Machine-learning estimates, not calculations

Task: estimate the surrogate r2SCAN+rVV10 result for a film of I4/mmm NbGa3(101) on Pnma Ca2Sn(100) (remark: this method failed a lab check: work of separation).
Answer: work of separation 1.6 J/m²

Task: estimate the surrogate r2SCAN+rVV10 result for the NaCl(001) (rock salt type)/Ca(111) interface (remark: this method failed a lab check: a work of adhesion's change between two substrates).
Answer: work of separation 0.23 J/m²

Task: estimate the surrogate r2SCAN+rVV10 result for a film of P4/mmm TiAl(110) on P-3m1 CaMg2Sb2(0001) (remark: this method failed a lab check: work of separation).
Answer: work of separation 1.36 J/m²

Task: estimate the surrogate r2SCAN+rVV10 result for Al3Sc(111) on TiO2(001) (brookite structure) (remark: this method failed a lab check: a work of adhesion's change between two substrates).
Answer: work of separation 1.58 J/m²

Task: estimate the surrogate r2SCAN+rVV10 result for a film of Pm-3m Pd3Sn(110) on Fm-3m CaO(100) (remark: this method failed a lab check: work of separation).
Answer: work of separation 1.2 J/m²

Task: estimate the surrogate r2SCAN+rVV10 result for a film of P4/nmm TaMoN(001) on Fm-3m Co2MnAl(100).
Answer: work of separation 2.92 J/m²

Q: What does surrogate r2SCAN+rVV10 give for a film of Im-3m W(111) on Pm-3m TmIn3(100)?
A: The work of separation is 3.21 J/m².

Q: What does surrogate r2SCAN+rVV10 give for a film of I41/amd YSi2(001) on Cmme Pb2OClF(010) (remark: this method failed a lab check: work of separation)?
A: The work of separation is 0.65 J/m².

Q: What does surrogate r2SCAN+rVV10 give for a film of Pmmn Cu3Ge(001) on Pnnm CrB4(100)?
A: The work of separation is 3.66 J/m².

Q: What does surrogate r2SCAN+rVV10 give for P6/mmm LaCu2(0001) on P63/mmc BN(0001) (remark: this method failed a lab check: work of separation)?
A: The work of separation is 0.46 J/m².

Q: What does surrogate r2SCAN+rVV10 give for a film of I-43d Y2C3(110) on P41212 SiO2(100) (remark: this method failed a lab check: work of separation)?
A: The work of separation is 3.27 J/m².

Task: estimate the surrogate r2SCAN+rVV10 result for a film of P4/mcc NbTe4(111) on Pm-3m MgAu(111).
Answer: work of separation 1.29 J/m²